At the ML-r2SCAN+rVV10 with HSE06 band edges level, an aluminum-for-titanium substitution in O$_3$SnTi (P2$_1$/m) (remark: further charges may be stable) shows a transition level below conduction band (+1/0) of 2.59 eV.
At the ML-DFT-HSE06 level, the hydrogen interstitial in Na$_4$O$_5$U (I4/m) (remark: further charges may be stable) shows a transition level below conduction band (+1/0) of 1.62 eV.
According to ML-r2SCAN+rVV10 with HSE06 band edges, a tin-for-indium substitution in AlInTe$_3$ (Cc) (remark: further charges may be stable) has a transition level below conduction band (+1/0) of 0.80 eV.
At the ML-DFT-HSE06 level, Br on Se's site in Zr3Sr2Se8 (C2/m) (remark: further charges may be stable) shows a transition level below conduction band (+1/0) of 0.03 eV.
According to ML-DFT-HSE06, In vacancy in AgInO2 (Pna21) (remark: further charges may be stable) has a transition level below conduction band (+1/0) of 0.40 eV.
At the ML-r2SCAN with HSE06 band edges level, a native oxygen interstitial in InAsO$_4$ (indium orthoarsenate) (P3$_1$21) (remark: further charges may be stable) shows a transition level below conduction band (+1/0) of 2.62 eV.
According to ML-DFT-HSE06, a native magnesium interstitial in Mg$_4$O$_9$V$_2$ (P2$_1$) (remark: further charges may be stable) has a transition level below conduction band (+1/0) of 0.89 eV.
According to ML-DFT-HSE06, a rubidium-for-potassium substitution in KH (potassium hydride) (Fm$\bar{3}$m) (remark: further charges may be stable) has a transition level below conduction band (+1/0) of 3.79 eV.
At the ML-r2SCAN with HSE06 band edges level, P on Ga's site in GaIn4P5 (Imm2) (remark: further charges may be stable) shows a transition level below conduction band (+1/0) of 0.48 eV.
According to ML-r2SCAN with HSE06 band edges, a phosphorus-for-chromium substitution in CaCr$_3$Na$_4$O$_{12}$ (I$\bar{4}$2d) (remark: further charges may be stable) has a transition level below conduction band (+1/0) of 3.26 eV.
At the ML-DFT-HSE06 level, a strontium-for-silver substitution in ordered Mg$_{0.5}$Cd$_{0.5}$SiAg$_2$Se$_2$O$_2$ (P1) (remark: further charges may be stable) shows a transition level below conduction band (+1/0) of 0.04 eV.
According to ML-r2SCAN with HSE06 band edges, a hafnium monovacancy in ordered Ti$_{0.875}$Hf$_{0.125}$O$_2$ (Immm) (remark: further charges may be stable) has a transition level below conduction band (+1/0) of 2.67 eV.
According to ML-r2SCAN+rVV10 with HSE06 band edges, a bromine-for-selenium substitution in ordered Mg$_{0.25}$Hg$_{0.75}$Se (P$\bar{4}$3m) (remark: further charges may be stable) has a transition level below conduction band (+1/0) of 0.00 eV.
According to ML-DFT-HSE06, As vacancy in Be2GeSiAs4 (I-4) (remark: further charges may be stable) has a transition level below conduction band (+1/0) of 0.81 eV.
At the ML-r2SCAN+rVV10 with HSE06 band edges level, a tellurium-for-oxygen substitution in paralaurionite (lead chloride hydroxide) (remark: further charges may be stable) shows a transition level below conduction band (+1/0) of 2.53 eV.
At the ML-r2SCAN with HSE06 band edges level, Mg on Cu's site in AgCuIn2S4 (I-42m) (remark: further charges may be stable) shows a transition level below conduction band (+1/0) of 0.01 eV.